Estimates for ideal, clean interfaces

Task: estimate the ML-estimated r²SCAN+rVV10 result for Cmcm NiB(010) on P63mc AlN(10-10) (remark: this method failed a lab check: work of separation).
Answer: work of separation 1.94 J/m²

Q: What does ML-estimated r²SCAN+rVV10 give for a film of R32 Ni3Se2(10-11) on Pnma Nb2C(100)?
A: The work of separation is 2.72 J/m².

Q: What does ML-estimated r²SCAN+rVV10 give for a film of P-31m CdAs2O6(10-10) on R-3m CuInO2(01-12)?
A: The work of separation is 0.94 J/m².

Q: What does ML-estimated r²SCAN+rVV10 give for a film of Pm-3m Pd3Sn(110) on Pnma NiGe(001)?
A: The work of separation is 3.22 J/m².

Task: estimate the ML-estimated r²SCAN+rVV10 result for a film of Fm-3m Pd(111) on I4_1md TaAs(001).
Answer: work of separation 5.42 J/m²

Q: What does ML-estimated r²SCAN+rVV10 give for a film of Ibam Ti6Ge5(010) on I-42m Ag2ZnSnS4(001) (remark: this method failed a lab check: work of separation)?
A: The work of separation is 1.43 J/m².

Q: What does ML-estimated r²SCAN+rVV10 give for a film of Ccce AuSn4(001) on R-3c Ni3C(01-12)?
A: The work of separation is 3.15 J/m².

Task: estimate the ML-estimated r²SCAN+rVV10 result for a TiN(001) coating on TaB(111) (remark: this method has passed no lab check, and failed one on pairs that react).
Answer: work of separation 2.4 J/m²

Q: What does ML-estimated r²SCAN+rVV10 give for a film of I4_1/amd WB(112) on C2/m MgV2O6(001) (remark: this method failed a lab check: work of separation)?
A: The work of separation is 1.08 J/m².

Task: estimate the ML-estimated r²SCAN+rVV10 result for a film of Fm-3m ThSe(100) on Im-3m Fe(100).
Answer: work of separation 2.71 J/m²

Task: estimate the ML-estimated r²SCAN+rVV10 result for a film of P2_1/c MoO2(010) on Fd-3m Ge(100) (remark: this method failed a lab check: work of separation).
Answer: work of separation 1.33 J/m²

Q: What does ML-estimated r²SCAN+rVV10 give for a film of Pm-3m Po(100) on Pnma Sr3GeO(010) (remark: this method failed a lab check: work of separation)?
A: The work of separation is 0.99 J/m².

Q: What does ML-estimated r²SCAN+rVV10 give for a film of P6_3mc CuI(10-10) on I4/mcm RbN3(001)?
A: The work of separation is 0.21 J/m².

Q: What does ML-estimated r²SCAN+rVV10 give for I4/mmm Ba2SnO4(001) on R-3m CuAlO2(01-12)?
A: The work of separation is 0.83 J/m².

Task: estimate the ML-estimated r²SCAN+rVV10 result for a film of I4/mcm CuAl2(110) on Pm-3m SmRh(111).
Answer: work of separation 3.71 J/m²

Q: What does ML-estimated r²SCAN+rVV10 give for a film of I4/mcm Zr2Ni(110) on Pm-3m Sc3InN(111)?
A: The work of separation is 3.37 J/m².

Task: estimate the ML-estimated r²SCAN+rVV10 result for a film of I4/mcm V5Si3(100) on Im-3m Ta(100).
Answer: work of separation 5.76 J/m²

Task: estimate the ML-estimated r²SCAN+rVV10 result for a film of Im-3m Cr(100) on F-43m CuBr(100) (remark: this method failed a lab check: work of separation).
Answer: work of separation 1.53 J/m²

Q: What does ML-estimated r²SCAN+rVV10 give for a film of Fd-3m LiGa(110) on I4_1/amd Sn(100)?
A: The work of separation is 1.06 J/m².

Task: estimate the ML-estimated r²SCAN+rVV10 result for a Ca(111) coating on V-terminated V2AlC(0001) (remark: this method has passed no lab check, and failed one on pairs that react).
Answer: work of separation 2.29 J/m²

Task: estimate the ML-estimated r²SCAN+rVV10 result for a film of Pnma IrSi(011) on Fd-3m ZrMo2(100).
Answer: work of separation 4.64 J/m²

Task: estimate the ML-estimated r²SCAN+rVV10 result for a film of C2/m Y2Si2O7(010) on R-3m NaScO2(10-14).
Answer: work of separation 1.29 J/m²

Task: estimate the ML-estimated r²SCAN+rVV10 result for Im-3m Ta(110) on Cmcm YGe(001).
Answer: work of separation 2.89 J/m²

Task: estimate the ML-estimated r²SCAN+rVV10 result for a film of P4/mmm Ba2Nb5O9(001) on P6_3/mmc LiO(10-12) (remark: this method failed a lab check: work of separation).
Answer: work of separation 2.24 J/m²

Task: estimate the ML-estimated r²SCAN+rVV10 result for a Pb(111) coating on Ti-terminated Ti5Si3(0001) (remark: this method has passed no lab check, and failed one on pairs that react).
Answer: work of separation 1.94 J/m²

Task: estimate the ML-estimated r²SCAN+rVV10 result for P63/m Nb3Te4(10-10) on P63/mmc NiAs(10-10).
Answer: work of separation 1.22 J/m²

Task: estimate the ML-estimated r²SCAN+rVV10 result for a film of P4_2/mnm TaO2(100) on I4/m Ti5Se4(100).
Answer: work of separation 1.34 J/m²

Task: estimate the ML-estimated r²SCAN+rVV10 result for a film of Fm-3m HoTe(100) on Pnma BaH2(001) (remark: this method failed a lab check: work of separation).
Answer: work of separation 0.73 J/m²

Q: What does ML-estimated r²SCAN+rVV10 give for P6/mmm YCo5(11-21) on I-4 Ni3P(100)?
A: The work of separation is 4.1 J/m².

Task: estimate the ML-estimated r²SCAN+rVV10 result for a Bi(0001) coating on BaF2(110) (remark: this method failed a lab check: a work of adhesion's change between two substrates).
Answer: work of separation 0.2 J/m²

Task: estimate the ML-estimated r²SCAN+rVV10 result for a film of Fm-3m Cu(100) on C2/m Nb2Se(001).
Answer: work of separation 1.71 J/m²

Task: estimate the ML-estimated r²SCAN+rVV10 result for a film of P2_1/m TaSe3(001) on Fm-3m Fe3Si(110).
Answer: work of separation 1.74 J/m²